formula & symmetry & system & theory & remark & result \\
\hline
BiCuOTe & P4/nmm & (102) surface & ML-r²SCAN+rVV10 & - & E_surf 0.5 J m-2 \\
amorphous titanium tantalum lanthanum silicon oxide (Ti0.41Ta0.3La0.24Si0.05O2.03) & - & - & ML-r²SCAN+rVV10 & a learned potential made the glass & Young's modulus (Y) 96 GPa \\
V2GaC(0001) (P6_3/mmc)/Zr(10-10) (P6_3/mmc) stack & - & - & ML-r²SCAN+rVV10 & this method failed a lab check & work of interfacial separation 4.2 J m-2 \\
HfO2 with a crystalline Ta3ZrN4 overlayer, interfacial oxygen 4.5 nm⁻² & - & - & ML-DFT-r2SCAN & a learned potential made the glass; this method failed a lab check & WF_eff 4.4 eV \\
HgThI6 in bilayer form & - & - & ML-r²SCAN+rVV10 & this method failed a lab check & interlayer separation energy 0.22 J m-2 \\
YMoN3(010) slab & Pca2_1 & - & ML-DFT-r2SCAN & - & IP 6.0 eV \\
Mg2Ga2O5/4H-SiC interface & - & - & ML-r²SCAN with hybrid band edges & a learned potential made the glass; this method failed a lab check & CBM of Mg2Ga2O5 relative to 4H-SiC -0.6 eV \\
Zr4Ta3ZnCo4 & Cmme & - & ML-DFT-r2SCAN & - & estimated energy gap 0.0 eV \\
Cs2IrF5 & P4/mmm & - & ML-DFT-r2SCAN & - & average electron effective mass 2.6 mₑ \\
interface of Si1−xGex (x = 0.03125) with Si1−xGex (x = 0.53125), strained to Si0.5Ge0.5 (001) & - & - & ML-HSE06 + SOC & this method failed a lab check & CBM of Si0.46875Ge0.53125 relative to Si0.96875Ge0.03125 0.4 eV \\
LiF(100) (Fm-3m)/Si3Ge(112) (P-4m2) [diamond structure (110)] stack & - & - & ML-r²SCAN+rVV10 & this method failed a lab check & work of interfacial separation 0.3 J m-2 \\
Sr3Lu4V4O19 & P1 & - & ML-DFT-r2SCAN & - & shear modulus 45 GPa \\
MgN2O6(10-12) slab & P-31m & - & ML-RPBE & - & DFT (RPBE) adsorption energy for H* 0.1 eV \\
Br in Pt at 650 K & - & - & ML-DFT-r2SCAN & - & GB segregation free energy -1.0 eV \\
interface of AlAs1−xPx (x = 0.0625) with In0.125Al0.25Ga0.625As, strained to GaAs (001) & - & - & ML-HSE06 + SOC & this method failed a lab check & VBM of AlAs0.9375P0.0625 relative to In0.125Al0.25Ga0.625As -0.5 eV \\
Ba2SrZn3F12 & R-3m & - & ML-DFT-r2SCAN & - & average electron effective mass 0.5 mₑ \\
HfZrFe3Ga & R3m & - & ML-DFT-r2SCAN & - & enthalpy of formation -0.3 eV atom⁻¹ \\
CeNiSb2 & P2_1/m & - & ML-optB88-vdW & - & enthalpy of formation -0.7 eV atom⁻¹ \\
NiAsOCr & P4/nmm & - & ML-DFT-r2SCAN & - & shear modulus 32 GPa \\
Re & Im-3m & single palladium impurity atom & ML-DFT-r2SCAN & - & impurity solution energy relative to its pure element 0.5 eV \\
TiSi2/AlGaN2(10-10) interface & - & - & ML-DFT-r2SCAN & - & energy per unit interface area 1.1 J m-2 \\
GeTe2S2 & P1 & - & ML-r²SCAN+rVV10 & - & average electron effective mass 0.5 mₑ \\
AlCd3CoAu & P-4m2 & - & ML-DFT-r2SCAN & - & ωp 3.9 eV \\
HfTa5C4(001) slab & C2/m & - & ML-DFT-r2SCAN & - & E_surf 3.1 J m-2 \\